# ML estimates (not calculations)

Xe (110) (Fm-3m) deposited on Ag3PSe4 (010) (Pmn2_1) by ML-r²SCAN+rVV10 (remark: this method failed a lab check) → work of separation 0.16 J/m²
amorphous Si45Ca34Al21 oxynitride with 23% N by ML-r²SCAN+rVV10 (remark: a learned potential made the glass) → density 2.86 g/cm³
monoclinic Tl3TaPu2Te6 (C2/m, No. 12) by ML-r²SCAN+rVV10 → predicted band gap 0.00 eV
cubic RaBaAlNbO6 (F-43m, No. 216) by ML-r2SCAN meta-GGA → bulk modulus 168 GPa
SrLaMgNbO6 (P21), (10-1) surface by ML-r2SCAN meta-GGA → ionization potential 5.96 eV
rhombohedral Sr4GeO6(0001) surface (R-3c, No. 167) by ML-r2SCAN meta-GGA → surface energy 0.97 J/m2
Sr3Ga2O7 (I4/mmm), O migration by the vacancy mechanism, charge: -2, path: the easiest by ML-r²SCAN+U on a learned potential's paths → migration barrier 0.82 eV
trigonal LuCu2ScO4 (P-3m1, No. 164) by ML-HSE06 hybrid DFT → predicted band gap 3.80 eV